Q: What does ML-r2SCAN+rVV10 give for an In (101)/Ca-ended orthorhombic perovskite-structured CaTiO$_3$ (010) stack (remark: this method failed a lab check)?
A: The contact angle is 69 deg.

Task: estimate the ML-r2SCAN+rVV10 result for a Ta (110)/CrB-structured YSi (010) stack (remark: this method failed a lab check).
Answer: contact angle 91 deg